- orthorhombic Ba<sub>3</sub>SiO in Imm2, #44, oxygen vacancy defect (VO): ML-DD-RSH-CAM (remark: further charges may be stable) trap level E<sub>t</sub> − E<sub>v</sub> (+/0) 0.36 eV